{"compound": "Au1 Pd1 Zn1", "space_group": "No. 107", "method": "ML-r²SCAN", "reflectance (dip in reflectance) [%]": 42.9}
{"compound": "Au1 C1 Sc2 Y1", "space_group": "No. 123", "method": "ML-r²SCAN", "reflectance (dip in reflectance) [%]": 38.5}
{"compound": "Ag1 Mo3 Nb16 S8 Se24", "space_group": "No. 25", "method": "ML-r²SCAN+rVV10", "reflectance (dip in reflectance) [%]": 35.8}
{"compound": "Al1 Au2 Zn5", "space_group": "No. 140", "method": "ML-r²SCAN", "reflectance (dip in reflectance) [%]": 72.3}
{"compound": "Ag1 Ga2 Ni2", "space_group": "No. 71", "method": "ML-r²SCAN", "reflectance (dip in reflectance) [%]": 43.2}
{"compound": "In1 N1 Ni1 Y4", "space_group": "No. 63", "method": "ML-r²SCAN", "reflectance (dip in reflectance) [%]": 39.7}
{"compound": "HfNiRh2", "space_group": "P4/mmm", "method": "ML-r²SCAN", "reflectance (dip in reflectance) [%]": 44.5}
{"compound": "Au3 Cu2 Mg2", "space_group": "No. 65", "method": "ML-r²SCAN", "reflectance (dip in reflectance) [%]": 63.6}
{"compound": "Sc6Sn2P", "space_group": "P-62m", "method": "ML-r²SCAN", "reflectance (dip in reflectance) [%]": 38.7}
{"compound": "Ca2MgPd3Sb4", "space_group": "P-4m2", "method": "ML-r²SCAN+rVV10", "reflectance (dip in reflectance) [%]": 30.1}
{"compound": "Sc7Ca", "space_group": "Fm-3m", "method": "ML-r²SCAN", "reflectance (dip in reflectance) [%]": 40.7}
{"compound": "Ag3 Br2 Cl2", "space_group": "No. 2", "method": "ML-r²SCAN+rVV10", "reflectance (dip in reflectance) [%]": 4.8}